Approximate values: calculated results with some random noise added.

In the approximate HSE06 description of the P–S complex (P_{C}–S_{C}) in C (Fd3̄m, #227) (remark: P_C–S_C(+3) may not be converged), the binding energy for Fermi energy at the valence band edge (positive means attraction) is about -3.2 eV.
Entry for the Si–vacancy complex (Si_{C}–V_{C}) in cubic diamond (C): approximate HSE06 binding energy for neutral defects (positive means attraction) = about 4.94 eV.
We report the approximate r2SCAN segregation energy at the most favourable site for the W(Bi) alloy at 600 K as -2.91 eV.
Q: What is the approximate HSE06 metastable (0/-) charge transition level below the CBM for C on O's site next to Ti on Ga's site in β-Ga2O3 (C2/m)? A: 1.0 eV.
The predicted ΔE_m ([1 0 0] direction) for vacancy-mediated Si diffusion on the Ti sublattice in TiO₂ (I4₁/amd, #141, anatase, q=-4), using approximate r2SCAN, is 1.92 eV.
For reference, the approximate r2SCAN+rVV10 with HSE06 band edges conduction-band edge of MgPSe₃ above that of MoS₂ for MoS₂(0001) [R3m] with a MgPSe₃(0001) [R3̄] overlayer is 0.26 eV.
If you need the partitioning energy (bulk Si₀.₅Ge₀.₅ minus bulk Ge) for Tl substituting for Ge or Si at the interface between Si₀.₅Ge₀.₅ and the Ge(001) substrate (1.55×10¹⁴ cm⁻²) (remark: the alloy is an ordered stand-in), approximate r2SCAN gives about 0.09 eV.
Next is H hopping between interstitial positions in GeO₂ (P3₁21, #152, α-quartz, q=+1), where approximate r2SCAN puts the 3D migration barrier at 0.1 eV.
With the approximate HSE06 functional, the binding energy for Mg_{B}× + S_{N}• ⇌ (Mg_{B}–S_{N})• (positive means attraction) for Mg on B's site next to S on N's site in BN (F-43m) works out to about -0.32 eV.
Next is Cl_i at the InAs/GaSb(001) heterointerface (1.33×10¹⁴ cm⁻²), where approximate HSE06 puts the shift in band alignment of InAs with respect to GaSb at about 0.18 eV.
The approximate r2SCAN functional places the relative energy of the most stable configuration found at 5.37 Å separation (q = 0, closest pair set to zero) for the Mg–Si complex (Mg_{Al}–Si_{Al}) in rhombohedral LaAlO₃ (R3̄c, #167) at about 0.0 eV.
